{"formula": "S₅₆Si₁₉Te₂₅ glass", "xc": "ML-r2SCAN+D3", "remark": "a learned potential made the glass", "predicted band gap Eg excluding band-tail states [eV]": 1.7}
{"formula": "monoclinic Fe₉MnTi₂", "sg": "C2/m, #12", "xc": "ML-r2SCAN meta-GGA", "predicted band gap [eV]": 0.0}
{"formula": "junction between InₓAl₁₋ₓAs (x = 0.25) and Hg₀.₂₅Zn₀.₃₇₅Cd₀.₁₈₇₅Mg₀.₁₈₇₅Se grown on Zn₀.₇₅Cd₀.₂₅Se(001)", "xc": "ML-HSE06 + spin-orbit coupling", "remark": "this method failed a lab check", "Ec(Hg₀.₂₅Zn₀.₃₇₅Cd₀.₁₈₇₅Mg₀.₁₈₇₅Se) - Ec(In₀.₂₅Al₀.₇₅As) [eV]": -0.9}
{"formula": "trigonal NbHf₂Ba₃O₉", "sg": "P3̄m1, #164", "xc": "ML-HSE06 hybrid DFT", "predicted band gap [eV]": 0.1}